Estimated by a model fitted to DFT

P63/mmc Ru(10-10) on P42/mnm MgH2(110)
functional: ML-predicted r2SCAN+rVV10
remark: this method failed a lab check: work of separation
ideal work of separation (W_sep): 2.7 J/m2

Cu2O(110) (Pn-3m)/CaCl2(110) (Pnnm)
functional: ML-predicted r2SCAN+rVV10
ideal work of separation (W_sep): 0.64 J/m2

MgAg(110) (Pm-3m)/Si3Ge(112) (P-4m2) [diamond structure (110)]
functional: ML-predicted r2SCAN+rVV10
remark: this method failed a lab check: work of separation
ideal work of separation (W_sep): 2.12 J/m2

Li3PO4(110)–Hf(0001) interface
functional: ML-predicted r2SCAN+rVV10
remark: this method failed a lab check: a work of adhesion's change between two substrates
separation work: 0.85 J/m2

HfTe3(001) (P21/m)/Ta2C(01-11) (P-3m1)
functional: ML-predicted r2SCAN+rVV10
ideal work of separation (W_sep): 1.59 J/m2

Sr2Sn(001) (Pnma)/Cu2CdSnS4(001) (I-42m)
functional: ML-predicted r2SCAN+rVV10
ideal work of separation (W_sep): 1.32 J/m2

P63/mmc Pt2Si3(0001) on R-3m Bi2Te3(0001)
functional: ML-predicted r2SCAN+rVV10
remark: this method failed a lab check: work of separation
ideal work of separation (W_sep): 0.99 J/m2

Mg2Sn(110) (Fm-3m)/AlInAs2(100) (P-4m2) [zincblende (110)]
functional: ML-predicted r2SCAN+rVV10
ideal work of separation (W_sep): 0.87 J/m2